Within ML-r2SCAN, AuMg₅Pd₆ (No. 71) is found to have a shear modulus of 44.3 GPa. (CH₃Br)₂(Br₂) (No. 12) was studied in ML-rev-vdW-DF2, where its estimated band gap equals 1.82 eV. Within ML-r²SCAN with HSE06's shift, non-crystalline Hf₀.₇₉Al₀.₂₁O₁.₁₃₂N₀.₅₀₉ (remark: a learned potential made the glass; this method failed a lab check) is found to have an estimated Tauc gap of 3.75 eV. Within ML-r2SCAN, Sn2Ge3SiO12 (Cmm2) is found to have a static dielectric constant of 14.1. NaBaBP2 (Fmmm) was studied in ML-r²SCAN+rVV10, where its mean lattice thermal conductivity with one isotope of each element at 300 K by the Boltzmann equation in r2SCAN equals 1.33 W/(m K). non-crystalline (SiO₂)₀.₈₃₉(B₂O₃)₀.₀₇₅(ZrO₂)₀.₀₈₆ was studied in ML-r²SCAN+rVV10 (remark: a learned potential made the glass), where its Young's modulus equals 58 GPa. C7H5FN2Se (P1) was studied in ML-r²SCAN+rVV10, where its estimated band gap equals 2.49 eV. Within ML-r²SCAN+U and HSE06, Ba₃CrO₉V₂ (No. 25) is found to have a static dielectric constant of 30.2.